Rough figures, taken from calculations and perturbed at random.

Approximate DFT (r2SCAN) predicts the ΔE_m for 3D migration for diffusion of interstitial chlorine in GaP (charge state -1) to be about 0.9 eV.
The table lists the approximate DFT (r2SCAN) lowest obtained energy ΔE_min at 4.63 Å defect spacing and charge -3, measured from the closest-pair configuration for a nitrogen–calcium defect pair (NO–CaZr) in monoclinic ZrO2 (No. 14) as about -0.42 eV.
Evaluating the Φ_Bn shift for the Se impurity occupying Si site 4 in the amorphous Ti0.50Si0.50 contact film on Si (sample 6, neighbouring atoms: 6 Ti and 1 Si) with approximate HSE06 + spin-orbit coupling gives about -0.13 eV.
Approximate r2SCAN with HSE06 band edges p-SBH for InBi on ZnO(0001) (remark: this method failed its lab check): about 3.2 eV.
Note on the Ga0.5In0.5As/In0.375Al0.125Ga0.5As interface on a (001) InP substrate: conduction band offset E_c(In0.375Al0.125Ga0.5As) − E_c(In0.5Ga0.5As) with approximate HSE06 + spin-orbit coupling is about 0.5 eV.
Here the E(solute at interface) − E(solute in bulk Si0.25Ge0.75) for the Ge/Si0.25Ge0.75(001) heterojunction with Cl incorporated interstitially at the interface (1.59·10¹⁴ at./cm²) (remark: another sort of site lies lower; the alloy is an ordered stand-in) is given by approximate hybrid DFT (HSE06) as about -0.06 eV.
The pairing energy (neutral pair from neutral constituents, positive if bound) for Si on Zr's site next to Si on Zr's site in monoclinic ZrO2 (P21/c), according to approximate hybrid DFT (HSE06), is 0.90 eV.
The value we adopt for the approximate r2SCAN with hybrid band edges valence-edge offset (barrier for holes) of a 4H-SiC channel with an a-B0.6Mg0.4O1.3 dielectric (remark: a learned potential made the glass) is 2.6 eV.
At the approximate DFT (r2SCAN) level, the lowest obtained energy ΔE_min at 4.09 Å defect spacing and charge -2, measured from the closest-pair configuration for a scandium–nitrogen defect pair (ScHf–NO) in HfZrO4 (No. 7, ordered alloy) is about -0.28 eV.
